# Output of a DFT surrogate for materials that may not exist

- CdTiS4 in #12: ML-r2SCAN+rVV10 gravimetric heat capacity at constant volume (298 K) 0.47 J/g·K
- ordered Mg0.5Zn0.5SiAs2 in #82: ML-r²SCAN gravimetric heat capacity at constant volume (298 K) 0.40 J/g·K